Machine-learning estimates for real and hypothetical materials.

Calculations on Mo2PC in R3m with ML-DFT (r2SCAN) yield an energy width ΔE of the hyperbolic window of 0.000 eV.

Calculations on YSc7O12 in I212121 with ML-DFT (r2SCAN) yield a largest gap in the phonon spectrum of 12 cm-1.

Calculations on Y4ScPt5 in P4/mmm with ML-DFT (r2SCAN) yield a solar absorptance of an opaque sample of 37.9 %.

With ML-DFT (r2SCAN), we obtain for Y8CuSe7 in C2 a vF,rms of 3.50 ×10⁵ m/s.